Estimates, from a fitted model

Each compound, then its ML-estimated bandgap [electron volts]
Ba$_{3}$O$_{8}$Ta$_{2}$: 5.17
Tl$_{0.9}$Rb$_{0.1}$BiS$_{2}$: 0.70
Sn$_{0.89}$Ge$_{0.11}$Se: 0.85
Ge$_{3}$HfO$_{18}$Sr$_{4}$Ti$_{3}$: 3.51
OP$_{4}$S$_{5}$: 2.91
Cs$_{3}$PMo$_{0.09}$W$_{2.91}$O$_{13}$: 3.23
BiOBr0.61I0.39: 1.89
GeLiP: 1.24
Eu3(SI)2: 2.10
Sr$_{2}$As$_{0.12}$P$_{1.88}$O$_{7}$: 6.72
Eu$_{3}$PS$_{6}$: 1.99
BaOSeZn: 3.33
Pbcn Mg$_{0.99}$Zn$_{0.01}$Nb$_{2}$O$_{6}$: 4.18
Cs$_{0.2}$Rb$_{0.8}$I: 5.69
Cu2SeS3: 1.15
CaCoHI$_{3}$: 2.40